# Machine-learning estimates for real and hypothetical materials (not first-principles results)

## GeNb [Pnma]
ML-r²SCAN results
remark: probably metallic, and in good metals electrons carry most of the heat
minimum lattice thermal conductivity: 0.9 W/(m K)

## TmPtCu [F-43m]
ML-r²SCAN results
remark: probably metallic, and in good metals electrons carry most of the heat
minimum lattice thermal conductivity: 0.53 W/(m K)

## ScPd2Cu [P4/mmm]
ML-r²SCAN results
remark: probably metallic, and in good metals electrons carry most of the heat
minimum lattice thermal conductivity: 0.9 W/(m K)

## Ag(NO₃)₂ (silver(II) nitrate) [P2₁/c]
ML-r2SCAN+rVV10 results
minimum lattice thermal conductivity: 0.73 W/(m K)

## Hf4TiO5 [R-3m]
ML-r²SCAN results
remark: probably metallic, and in good metals electrons carry most of the heat
minimum lattice thermal conductivity: 1.3 W/(m K)

## O₂PSc₂ [I4/mmm]
ML-r²SCAN results
remark: probably metallic, and in good metals electrons carry most of the heat
minimum lattice thermal conductivity: 1.2 W/(m K)

## AlCrMn₃W₃ [R3m]
ML-r²SCAN results
remark: probably metallic, and in good metals electrons carry most of the heat
minimum lattice thermal conductivity: 1.1 W/(m K)

## Nb₄RhTi₄ [I4/mmm]
ML-r²SCAN results
remark: probably metallic, and in good metals electrons carry most of the heat
minimum lattice thermal conductivity: 0.9 W/(m K)

## Ba₃Cd₂Cu₁₀S₄Te₆ [P1̄]
ML-r²SCAN results
minimum lattice thermal conductivity: 0.51 W/(m K)

## BaNi₃Sr [Cmcm]
ML-r²SCAN results
remark: probably metallic, and in good metals electrons carry most of the heat
minimum lattice thermal conductivity: 0.45 W/(m K)

## In₂MgO₆W [R3]
ML-r²SCAN results
minimum lattice thermal conductivity: 1.2 W/(m K)

## Ba₂PdS₆Sc [P6₃/mmc]
ML-r²SCAN results
remark: probably metallic, and in good metals electrons carry most of the heat
minimum lattice thermal conductivity: 0.59 W/(m K)

## Zr4Mn2AsP [Pm]
ML-r²SCAN results
remark: probably metallic, and in good metals electrons carry most of the heat
minimum lattice thermal conductivity: 1.0 W/(m K)

## Mg₃N₄Re [Pmn2₁]
ML-r²SCAN results
minimum lattice thermal conductivity: 1.3 W/(m K)

## MoSb₄Zr₄ [I4/m]
ML-r²SCAN results
remark: probably metallic, and in good metals electrons carry most of the heat
minimum lattice thermal conductivity: 0.61 W/(m K)

## AgSi₄Te₈ [F4̄3m]
ML-r2SCAN+rVV10 results
remark: probably metallic, and in good metals electrons carry most of the heat
minimum lattice thermal conductivity: 0.36 W/(m K)